Machine-learning estimates, not calculations

Formula  Functional  Work of separation (WoS) [J/m^2]
tetragonal Mn2Au(110) deposited on hexagonal Cr2AlC(0001)  ML-estimated r²SCAN+rVV10  4.3
fcc Cu(111) deposited on orthorhombic Pd7Se4(010)  ML-estimated r²SCAN+rVV10  2.5